Surrogate-model predictions.

| formula | functional | remark | work of separation [J/m²] |
|---|---|---|---|
| 2L-GeI2 | ML-r²SCAN+rVV10 | this method failed a lab check | 0.202 |
| 2L-ZrTeSe4 | ML-r²SCAN+rVV10 | this method failed a lab check | 0.274 |